Surrogate-model predictions

{"formula": "cubic BeSe(100) on an orthorhombic ZnSiN₂(010) substrate", "xc": "ML-predicted r²SCAN+rVV10", "interface separation energy [J/m2]": 2.15}
{"formula": "cubic Co₂MnSi(110) on an orthorhombic SrNbO₃(010) substrate", "xc": "ML-predicted r²SCAN+rVV10", "interface separation energy [J/m2]": 2.37}
{"formula": "Na(110)/Mg-terminated aluminium diboride-structured MgB₂(0001) stack", "xc": "ML-predicted r²SCAN+rVV10", "remark": "this method has passed no lab check, and failed one on pairs that react", "work of interfacial separation per unit area [J/m2]": 0.8}
{"formula": "tetragonal KrF₂(112) on a monoclinic As₂S₃(010) substrate", "xc": "ML-predicted r²SCAN+rVV10", "interface separation energy [J/m2]": 0.25}
{"formula": "cubic Rh(111) on a cubic PbF₂(111) substrate", "xc": "ML-predicted r²SCAN+rVV10", "remark": "this method failed a lab check: work of separation", "interface separation energy [J/m2]": 0.82}
{"formula": "orthorhombic V₆Si₅(110) on a hexagonal NdGa₂(0001) substrate", "xc": "ML-predicted r²SCAN+rVV10", "interface separation energy [J/m2]": 3.05}
{"formula": "Fd-3m LaNi2(111) on Fm-3m Li2S(111)", "xc": "ML-predicted r²SCAN+rVV10", "remark": "this method failed a lab check: work of separation", "interface separation energy [J/m2]": 0.76}
{"formula": "NiAl(110)/ZrO₂(−111) (baddeleyite type) stack", "xc": "ML-predicted r²SCAN+rVV10", "remark": "this method failed a lab check: a work of adhesion's change between two substrates", "work of interfacial separation per unit area [J/m2]": 1.01}
{"formula": "tetragonal NbAs(001) on an orthorhombic HfSi(210) substrate", "xc": "ML-predicted r²SCAN+rVV10", "interface separation energy [J/m2]": 3.62}
{"formula": "tetragonal RuO₂(101) on a trigonal Mg₃Sb₂(0001) substrate", "xc": "ML-predicted r²SCAN+rVV10", "remark": "this method failed a lab check: work of separation", "interface separation energy [J/m2]": 1.71}
{"formula": "Pd(001)/ruthenium diboride-structured OsB₂(110) stack", "xc": "ML-predicted r²SCAN+rVV10", "remark": "this method has passed no lab check, and failed one on pairs that react", "work of interfacial separation per unit area [J/m2]": 4.09}
{"formula": "cubic LuRh₂(110) on a trigonal Ti₂O(0001) substrate", "xc": "ML-predicted r²SCAN+rVV10", "interface separation energy [J/m2]": 5.29}
{"formula": "cubic Co(110) on a cubic RuAl(110) substrate", "xc": "ML-predicted r²SCAN+rVV10", "interface separation energy [J/m2]": 4.26}
{"formula": "cubic VTc(110) on an orthorhombic Cu₃PSe₄(010) substrate", "xc": "ML-predicted r²SCAN+rVV10", "remark": "this method failed a lab check: work of separation", "interface separation energy [J/m2]": 2.89}
{"formula": "trigonal Co₂AlSi₂(01-11) on a rhombohedral Y₂C(0001) substrate", "xc": "ML-predicted r²SCAN+rVV10", "interface separation energy [J/m2]": 2.78}
{"formula": "hexagonal SrAg₅(0001) on a hexagonal HfB₂(0001) substrate", "xc": "ML-predicted r²SCAN+rVV10", "interface separation energy [J/m2]": 3.68}
{"formula": "Bi(0001)/rutile-structured OsO₂(101) stack", "xc": "ML-predicted r²SCAN+rVV10", "remark": "this method has passed no lab check, and failed one on pairs that react", "work of interfacial separation per unit area [J/m2]": 0.92}
{"formula": "cubic V₃Ge(100) on a cubic Au(100) substrate", "xc": "ML-predicted r²SCAN+rVV10", "interface separation energy [J/m2]": 3.33}
{"formula": "cubic CdTe(100) on a cubic Ge(100) substrate", "xc": "ML-predicted r²SCAN+rVV10", "interface separation energy [J/m2]": 0.92}
{"formula": "cubic PrHg(111) on a tetragonal YSi₂(103) substrate", "xc": "ML-predicted r²SCAN+rVV10", "interface separation energy [J/m2]": 1.98}
{"formula": "cubic Pd(111) on a tetragonal Co₂B(110) substrate", "xc": "ML-predicted r²SCAN+rVV10", "interface separation energy [J/m2]": 4.33}
{"formula": "Cr(110) on RuB2(210) (ruthenium diboride structure)", "xc": "ML-predicted r²SCAN+rVV10", "remark": "this method has passed no lab check, and failed one on pairs that react", "work of interfacial separation per unit area [J/m2]": 3.95}
{"formula": "R-3m Y2C(0001) on Immm V3B4(001)", "xc": "ML-predicted r²SCAN+rVV10", "interface separation energy [J/m2]": 2.75}
{"formula": "cubic TbMg(110) on an orthorhombic GdGaO₃(001) substrate", "xc": "ML-predicted r²SCAN+rVV10", "remark": "this method failed a lab check: work of separation", "interface separation energy [J/m2]": 2.04}